Predictions of a model fitted to DFT for real and hypothetical materials (not calculations)

rhombohedral GeLa6S6Sc6Y (space group R3, no. 146) by ML-r2SCAN meta-GGA → orientation-averaged linear expansion coefficient α(300 K) 11 ppm/K
Ia-3 Lu2O3(100) on top of R-3c Ga2O3(0001) by ML-r²SCAN+rVV10 with HSE06 band edges → valence band offset ΔE_v (positive if lower in Ga2O3) 0.7 eV
interface between RhGa and 6H-SiC(0001) by ML-r2SCAN meta-GGA → specific interface energy γ_i 1.5 J/m²
orthorhombic FeLa4S10Sb2 (space group Pbcm, no. 57), (010) slab, from the bulk band edges by ML-HSE06 hybrid DFT → VBM depth below vacuum 5.0 eV
triclinic Cl14Mg9S8 (space group P-1, no. 2) by ML-r2SCAN meta-GGA → r2SCAN electronic dielectric constant 3.1
1L-antimonene supported on Pb(100) by ML-r²SCAN+rVV10 → unrelaxed interfacial cleavage energy 0.4 J/m²
trigonal CoMo2P4V (space group P-3m1, no. 164) by ML-r2SCAN meta-GGA → predicted E_g 0.0 eV
tetragonal AsCuGa2Se2 (space group I-4m2, no. 119), Se on the As site by ML-r²SCAN with HSE06 band edges (remark: further charges may be stable) → charge-state transition level (0/+) referenced to the VBM 0.9 eV
monoclinic In8Ni16ScSr3 (space group C2/m, no. 12) by ML-r2SCAN meta-GGA → ω_p 2.7 eV
Zr(HAsO4)F2 (space group C2/m) by ML-HSE06 hybrid DFT → predicted E_g 6.2 eV
tetragonal CuIn3Mg (space group I-4m2, no. 119) by ML-r2SCAN meta-GGA → ΔE_f 0.0 eV atom⁻¹
AlAs0.125P0.75Sb0.125–InGaP (56.25% In) heterointerface (substrate: AlP(110)) by ML-HSE06 + spin-orbit coupling (remark: this method failed a lab check) → valence band offset ΔE_v (positive if lower in In0.5625Ga0.4375P) -0.2 eV
triclinic C10La4Sc3Th3 (space group P1, no. 1) by ML-r2SCAN meta-GGA (remark: without LO-TO splitting) → highest-frequency Γ mode without LO–TO splitting 1215 cm-1
film of Re(0001) on ZnTiO3(10−14) by ML-r²SCAN+rVV10 with HSE06 band edges → electron Schottky barrier 1.4 eV
Fd-3m SrPd2(110) deposited on Pbcm PbO(100) by ML-r²SCAN+rVV10 (remark: this method failed a lab check) → ideal work of separation (W_sep) 0.9 J/m²
triclinic Cd2KLu2RbS6 (space group P-1, no. 2) by ML-r2SCAN meta-GGA → hole effective mass m_h* 1.2 m_0